Rough figures, taken from calculations and perturbed at random

Task: estimate the approximate HSE06 result for S on O's site next to S on O's site in monoclinic HfO2 [P21/c] (remark: the host may rearrange around S_O–S_O(+8); S_O–S_O(+8) may not be converged; S_O(+8) may not be converged; a level of S_O–S_O may be missing).
Answer: E_bind (positive if bound) for Fermi level at the host's own trapped hole's level -6.26 eV

Q: What does approximate HSE06 give for a boron dopant on a gallium site complexed with hydrogen at an interstitial site in wurtzite gallium(III) nitride?
A: The E_bind (positive if bound) for Fermi energy at mid-gap is 1.63 eV.

Task: estimate the approximate HSE06 result for an oxygen monovacancy complexed with an oxygen monovacancy in alpha-quartz silicon dioxide [P3221, no. 154] (remark: v_O–v_O(+4) may not be converged).
Answer: E_bind (positive if bound) for (V_O-V_O)^{4+} from V_O^{2+} + V_O^{2+} 0.73 eV

Task: estimate the approximate HSE06 result for Be on Ga's site next to Ti on Ga's site in β-Ga2O3 [C2/m] (remark: the host may rearrange around Be_Ga–Ti_Ga(+2)).
Answer: E_bind (positive if bound) for (Be_Ga-Ti_Ga)^{2+} from Be_Ga^{+} + Ti_Ga^{+} -0.09 eV

Task: estimate the approximate HSE06 result for a germanium dopant on a zirconium site complexed with a niobium dopant on a zirconium site in monoclinic zirconium oxide.
Answer: E_bind (positive if bound) for (Ge_Zr-Nb_Zr)^{+} from Ge_Zr^{0} + Nb_Zr^{+} 0.27 eV